B2 C1 La1 [R-3m] | ML-r2SCAN, quasi-harmonic to first order | average linear CTE at 300 K (r2SCAN) 7 ppm/K
iron boride FeB2 [P6/mmm] | ML-r2SCAN, quasi-harmonic to first order | average linear CTE at 300 K (r2SCAN) 7 ppm/K